Estimated by a model fitted to DFT

| compound | functional | work of separation [J/m²] |
|---|---|---|
| film of trigonal PtS2(0001) on trigonal La2O3(01-11) | ML-estimated r²SCAN+rVV10 | 0.52 |